Estimated by a model fitted to DFT

Q: What does ML-predicted r2SCAN give for interstitial Ti, q = +2 in SiC (space group F-43m) (3C)?
A: The activation energy for migration is 2.63 eV.

Task: estimate the surrogate hybrid DFT (HSE06) result for vanadium interstitial migration in monoclinic hafnium(IV) oxide (q = +2).
Answer: migration barrier 2.91 eV

Q: What does estimated HSE06 give for the +2 state of Be on interstitial sites in BAs (zinc-blende)?
A: The rate-limiting migration barrier is 1.09 eV.

Q: What does surrogate r2SCAN give for interstitially diffusing Pd in charge state 0 in LaAlO3 (space group R-3c) (rhombohedral)?
A: The migration barrier is 1.16 eV.

Q: What does ML-estimated r2SCAN give for diffusing N interstitials in the -3 charge state in bixbyite In2O3?
A: The rate-limiting migration barrier is 2 eV.

Q: What does ML-estimated r2SCAN give for substitutional S on the O sublattice diffusing with a O vacancy with charge 0 in rutile SnO2?
A: The diffusion barrier is 2.99 eV.

Task: estimate the ML-predicted HSE06 result for I in interstitial configuration in the -1 charge state in YOF (space group R-3m) (rhombohedral).
Answer: migration enthalpy 1.33 eV

Q: What does estimated HSE06 give for the 0 state of Pt atom at an interstitial site in InGaAs2 (ordered zinc-blende)?
A: The activation energy for migration is 0.5 eV.